P-62m CaP(10-10) on a R3m HfI2(0001) substrate
functional: ML-r2SCAN+rVV10 with HSE06 band edges
VBM of CaP relative to HfI2: 0.44 eV